These calculated values have been blurred a little, so none is exact

| compound | system | method | pairing energy (Al(Hf)⁰ + Si(Hf)⁰ → (Al(Hf)-Si(Hf))⁰, positive if bound) [eV] |
|---|---|---|---|
| m-HfO2 | Al(Hf)-Si(Hf) complex | approximate HSE | 1.11 |